Neural-network predictions for materials that may not exist (not first-principles results).

| Formula | Symmetry | Case | Functional | Surface energy σ [J m⁻²] |
|---|---|---|---|---|
| Pd4PtAg3 | C2/m | (110) surface | ML-DFT (r2SCAN) | 1.47 |
| ScSn2Al | P-3 | (0001) surface | ML-DFT (r2SCAN) | 0.50 |
| rhombohedral MnLaBr₃ (101̄7) | R3̄, rhombohedral | - | ML-r²SCAN+U+rVV10 | 0.16 |
| orthorhombic MgZnO₂ (110) | Cmmm, orthorhombic | - | ML-DFT (r2SCAN) | 1.09 |